Estimates for ideal, clean interfaces

| Crystal | Functional | Remark | W_sep [J/m2] |
|---|---|---|---|
| CaF2(111) [Fm-3m]/Al4CO4(110) [Cmc2_1] stack | ML-estimated r²SCAN+rVV10 | - | 1.32 |
| CuAlS2(101) [I-42d]/Lu2Si2O7(010) [C2/m] stack | ML-estimated r²SCAN+rVV10 | - | 0.96 |
| NdCd(100) [Pm-3m]/Ti2AlC(0001) [P6_3/mmc] stack | ML-estimated r²SCAN+rVV10 | - | 2.96 |
| Nb2C(100) [Pnma]/Co(0001) [P6_3/mmc] stack | ML-estimated r²SCAN+rVV10 | - | 3.27 |
| NiAl(110) on Bi2O3(−101) (bismite type) | ML-estimated r²SCAN+rVV10 | this method failed a lab check: a work of adhesion's change between two substrates | 1.06 |
| TiRe(110) [Pm-3m]/PdCoO2(0001) [R-3m] stack | ML-estimated r²SCAN+rVV10 | - | 6.23 |
| IrO2(110) [P4_2/mnm]/RbN3(001) [I4/mcm] stack | ML-estimated r²SCAN+rVV10 | this method failed a lab check: work of separation | 1.49 |
| P-3m1 MgI2(0001) on R-3c AlF3(0001) | ML-estimated r²SCAN+rVV10 | - | 0.17 |
| Cd(0001) on Sc2Si2O7(110) (thortveitite structure) | ML-estimated r²SCAN+rVV10 | this method failed a lab check: a work of adhesion's change between two substrates | 0.45 |
| NiSi2(111) [Fm-3m]/ZrSi2(001) [Cmcm] stack | ML-estimated r²SCAN+rVV10 | - | 2.2 |
| Fm-3m K2S(110) on F-43m SiC(100) | ML-estimated r²SCAN+rVV10 | - | 1.52 |
| Zr(0001) on WSi2(110) (molybdenum disilicide structure) | ML-estimated r²SCAN+rVV10 | this method has passed no lab check, and failed one on pairs that react | 4.17 |
| Ti3AlN(110) [Pm-3m]/Bi(0001) [R-3m] stack | ML-estimated r²SCAN+rVV10 | - | 2.42 |
| SiO2(101) [P4_12_12]/ZnPtF6(12-32) [R-3] stack | ML-estimated r²SCAN+rVV10 | - | 1.86 |
| Pnma SrNbO3(010) on Pm-3m Ti3InN(100) | ML-estimated r²SCAN+rVV10 | - | 4.22 |
| Pd(110) [Fm-3m]/LaGaO3(100) [Pnma] stack | ML-estimated r²SCAN+rVV10 | this method failed a lab check: work of separation | 1.6 |
| P21/m Ir4Si5(001) on Pmn21 WTe2(001) | ML-estimated r²SCAN+rVV10 | - | 1.05 |
| VRh3(100) [Pm-3m]/SrRuO3(010) [Pnma] stack | ML-estimated r²SCAN+rVV10 | - | 4.69 |
| HfRu(111) [Pm-3m]/GeSe(100) [Pnma] stack | ML-estimated r²SCAN+rVV10 | this method failed a lab check: work of separation | 3.06 |
| TiN(100) [Fm-3m]/PaIr3(100) [Pm-3m] stack | ML-estimated r²SCAN+rVV10 | - | 2.77 |
| AgAlS2(101) [I-42d]/ZnTe(110) [F-43m] stack | ML-estimated r²SCAN+rVV10 | - | 0.6 |
| I4/mcm CuAl2(211) on I-42d ZnSnSb2(110) | ML-estimated r²SCAN+rVV10 | this method failed a lab check: work of separation | 1.25 |
| WSi2(001) [I4/mmm]/La(0001) [P6_3/mmc] stack | ML-estimated r²SCAN+rVV10 | - | 3.48 |
| SrPd2(110) [Fd-3m]/NbIr(110) [P4/mmm] stack | ML-estimated r²SCAN+rVV10 | - | 3.26 |
| P63/mmc AlTi4N3(0001) on Pm-3m Sr3SnO(100) | ML-estimated r²SCAN+rVV10 | - | 2.09 |
| C2/m Al2O3(100) on Pnnm FeP2(101) | ML-estimated r²SCAN+rVV10 | - | 0.61 |
| ScPd3(110) [Pm-3m]/HfSi(001) [Pnma] stack | ML-estimated r²SCAN+rVV10 | - | 3.52 |
| Pm-3m MgPd(110) on Fd-3m Ca2Nb2O7(110) | ML-estimated r²SCAN+rVV10 | this method failed a lab check: work of separation | 0.83 |
| Ti3SiC2(0001) [P6_3/mmc]/Be2C(111) [Fm-3m] stack | ML-estimated r²SCAN+rVV10 | this method failed a lab check: work of separation | 3.97 |
| Na3As(0001) [P6_3/mmc]/Bi2Se3(0001) [R-3m] stack | ML-estimated r²SCAN+rVV10 | - | 0.47 |
| C2/m Nb6C5(11-1) on I41/amd TaBO4(110) | ML-estimated r²SCAN+rVV10 | this method failed a lab check: work of separation | 1.75 |
| Pnma BaCeO3(001) on F-43m ScNiSb(110) | ML-estimated r²SCAN+rVV10 | - | 1.89 |